| Compound | Symmetry | Case | Method | Remark | Result |
|---|---|---|---|---|---|
| triclinic Mg₂Sc₂O₅ | P1̄ | (001) surface | ML-DFT-r2SCAN | - | surface energy γ 1.09 J/m2 |
| orthorhombic Zr₃Sn₃PbC₃ | Imm2 | - | ML-DFT-r2SCAN | - | resistivity ρ at 300 K 19.0 μΩ·cm |
| monoclinic Y₁₂RuTa₃O₂₈ | P2 | - | ML-DFT-r2SCAN | - | formation enthalpy -3.54 eV per atom |
| InGaP₂(100) [zincblende (110)] on ScAl₃N₄(010) [wurtzite (11-20)] | - | - | ML-r2SCAN+rVV10 with HSE06 band edges | - | valence band step from the substrate to the film 1.79 eV |
| monoclinic Sn₂AtHBr₂ | P2₁ | - | ML-r2SCAN+rVV10 | - | conduction-band effective mass 0.50 mₑ |
| orthorhombic CsAlVF₆ | Imma | - | ML-r2SCAN+U | - | conduction-band effective mass 0.56 mₑ |
| cubic As₄Te₆ | Fd3̄m | As_Te center | an ML model of the study of a defect (r2SCAN+rVV10, against HSE06's band edges) | further charges may be stable | defect formation energy at mid-gap under the most favorable growth conditions 0.31 eV |
| monoclinic Sn₄SbPTe₄ | C2/m | - | ML-DFT-r2SCAN | - | incompressibility 42.1 GPa |
| YbSbAu5 | P4/mmm | - | ML-DFT-r2SCAN | without LO-TO splitting | ω_max(Γ) 146 cm-1 |
| GaSb/GaAs0.875Sb0.125 on InP(001) | - | - | ML-HSE06 + SOC | this method failed a lab check | conduction band step from the first layer to the second layer -0.67 eV |
| rhombohedral Ba₄PbBi₂SnO₁₂ | R3̄ | (0001) surface | ML-DFT-r2SCAN | - | E_ads(O) from r2SCAN 2.55 eV |
| GaAsP (P fraction 0.1875)–ZnSe heterointerface (substrate: GaAs₀.₈₇₅Sb₀.₁₂₅(001)) | - | - | ML-HSE06 + SOC | this method failed a lab check | conduction band step from the first layer to the second layer 0.07 eV |
| non-crystalline Si₂₂.₈Al₁₄.₆O₅₃.₃N₉.₄ | - | - | ML-DFT-r2SCAN | a learned potential made the glass | energy of formation (E_form) -2.65 eV per atom |
| a-NiTaB (atomic ratio Ni:Ta:B = 79:13:8) | - | - | ML-DFT-r2SCAN | a learned potential made the glass | mass density 10.60 g/cm³ |
| crystalline Nb₃HfC₄ gate on SiO₂ | - | - | ML-DFT-r2SCAN | a learned potential made the glass; this method failed a lab check | effective metal work function 4.01 eV |
| amorphous La54Si46 | - | - | ML-DFT-r2SCAN | a learned potential made the glass | formation energy relative to the pure elements -0.59 eV per atom |
| orthorhombic Cs₃LiAu₂Se₉ | P222₁ | - | ML-r2SCAN+rVV10 | - | conduction-band effective mass 0.98 mₑ |
| rhombohedral CsNa₂Cu₃As₂ | R3̄m | (011̄5) surface, from the bulk band edges | ML-DFT-HSE06 | - | ionization potential 3.55 eV |
| orthorhombic CoLa₂S₄ | Pmmm | - | ML-DFT-r2SCAN | - | shear elastic modulus 35.7 GPa |
| trigonal Fe₈Hg₃TeO₁₈ | P312 | - | ML-DFT-r2SCAN | - | static dielectric constant κ 16.7 |
| orthorhombic CsAgMoCl₆ | Cmc2₁ | - | ML-r2SCAN+U+rVV10 | - | predicted energy band gap 0.68 eV |
| tetragonal Mg₂GeO₄ | I4/mmm | (001) surface | ML-r2SCAN+rVV10 | - | ionization potential 6.04 eV |
| orthorhombic Ca₂MnAs₂ | Cmc2₁ | - | ML-DFT-r2SCAN | - | average lattice thermal conductivity κ_L at 300 K without isotope scattering (Boltzmann transport equation, r2SCAN) 2.95 W/mK |
| non-crystalline SiPSe (atomic ratio Si:P:Se = 47:21:32) | - | - | ML-r2SCAN+rVV10 | a learned potential made the glass | Young modulus 40.8 GPa |